A fitted model's guesses

Calculations on tetragonal C12A7 (space group No. 82) with ML-r²SCAN+rVV10 yield a predicted E_g of 2.1 eV.
Calculations on monoclinic Mn2TiO6 (space group No. 12) with ML-r²SCAN+U yield a shear modulus μ of 87 GPa.
With ML-r²SCAN on a learned potential's paths, we obtain for V_B migration in tetragonal Ta2Ru5ZrB2 (space group No. 127) (path: the easiest) a migration barrier of 3.4 eV.
With ML-r2SCAN, we obtain for Sc4C3 (space group I-43d) a static relative permittivity of 53.